# room-temperature ML-estimated volume modulus for Li0.1Co0.9O
value = '180 GPa'
The accepted ML-estimated bulk modulus of TlCoF3 is 90 GPa.
<!-- Mg(AuC)2 (P-3m1) ML-estimated bulk modulus K: 101 gigapascals -->
Summary
CeRuPt
ML-estimated modulus of compression: 160 GPa
The room-temperature ML-estimated bulk modulus for Ga3Ag4Sn2F21 is approximately 52 GPa.